Estimated by a model fitted to DFT

{"compound": "Y₂Si₂O₇(110) (C2/m) covered by Zr₂Si(001) (I4/mcm)", "method": "surrogate r²SCAN+rVV10", "remark": "this method failed a lab check: work of separation", "ideal work of separation (W_sep) [J/m²]": 1.67}
{"compound": "CaSnO₃(011̄2) (R3̄) covered by Ti₂GaC(0001) (P6₃/mmc)", "method": "surrogate r²SCAN+rVV10", "remark": "this method failed a lab check: work of separation", "ideal work of separation (W_sep) [J/m²]": 3.25}
{"compound": "Fd-3m LiZn(100) on Im-3m Nb(110)", "method": "surrogate r²SCAN+rVV10", "ideal work of separation (W_sep) [J/m²]": 2.33}
{"compound": "Cd(0001) on Mo2C(111) (ζ-Fe2N structure)", "method": "surrogate r²SCAN+rVV10", "remark": "this method has passed no lab check, and failed one on pairs that react", "separation work [J/m²]": 2.21}
{"compound": "CsPbBr₃(010) (Pnma) covered by AlTi₄N₃(0001) (P6₃/mmc)", "method": "surrogate r²SCAN+rVV10", "remark": "this method failed a lab check: work of separation", "ideal work of separation (W_sep) [J/m²]": 2.01}
{"compound": "Rb₂Se(110) (Fm3̄m) covered by NaTmS₂(101̄4) (R3̄m)", "method": "surrogate r²SCAN+rVV10", "ideal work of separation (W_sep) [J/m²]": 0.45}
{"compound": "PdSe₂(001) (Pbca) covered by YIr₂(100) (Fd3̄m)", "method": "surrogate r²SCAN+rVV10", "remark": "this method failed a lab check: work of separation", "ideal work of separation (W_sep) [J/m²]": 2.66}
{"compound": "AlF₃(011̄2) (R3̄c) covered by YbSi₂(112̄1) (P6/mmm)", "method": "surrogate r²SCAN+rVV10", "remark": "this method failed a lab check: work of separation", "ideal work of separation (W_sep) [J/m²]": 0.79}
{"compound": "AlAs(110) (F4̄3m) covered by BaAg₅(0001) (P6/mmm)", "method": "surrogate r²SCAN+rVV10", "remark": "this method failed a lab check: work of separation", "ideal work of separation (W_sep) [J/m²]": 1.15}
{"compound": "Fm-3m Na2O(111) on Immm RbO(011)", "method": "surrogate r²SCAN+rVV10", "ideal work of separation (W_sep) [J/m²]": 0.24}
{"compound": "SnF₄(001) (I4/mmm) covered by Li₃TaO₄(001) (C2/c)", "method": "surrogate r²SCAN+rVV10", "ideal work of separation (W_sep) [J/m²]": 0.41}
{"compound": "Re(0001) deposited on ThO₂(111)", "method": "surrogate r²SCAN+rVV10", "remark": "this method failed a lab check: a work of adhesion's change between two substrates", "separation work [J/m²]": 1.23}